Machine-learning estimates (not first-principles results).

We ran ML-r2SCAN+rVV10 on Rb₂KAlAs₂ (#72) and found that its hole mass is 1.45 m_e.
We ran ML-r2SCAN+rVV10 on CsNa3Zr2I2Br10 (Pmn21) and found that its hole mass is 3.9 m_e.
When NaCu₂PaCl₈ (#2) is calculated with ML-r2SCAN+rVV10, the hole mass is 8.1 m_e.
When SrUTe2O8 (P1) is calculated with ML-r2SCAN+rVV10, the hole mass is 4.3 m_e.
When Cs4KVWO4F8 (Pmm2) is calculated with ML-r²SCAN, the hole mass is 10.3 m_e.
When Mg₃Sn₂O₇ (#36) is calculated with ML-r²SCAN, the hole mass is 6.2 m_e.
When ordered Ga₀.₂₅Al₀.₇₅P (#215) is calculated with ML-r²SCAN, the hole mass is 0.58 m_e.
When Ba₃SrSb₂O₉ (#2) is calculated with ML-r²SCAN, the hole mass is 7.4 m_e.
When HfTi₂Sn₃B₂O₉N₂ (#149) is calculated with ML-r²SCAN, the hole mass is 0.88 m_e.
When MnGaO3 (Ibca) is calculated with ML-r²SCAN, the hole mass is 4.3 m_e.
When BeGaAlGeN₄ (#7) is calculated with ML-r²SCAN, the hole mass is 1.34 m_e.
When HfGe2O6 (P42/mnm) is calculated with ML-r2SCAN+rVV10, averaged at 300 K, the mean hole mass is 1.63 mₑ.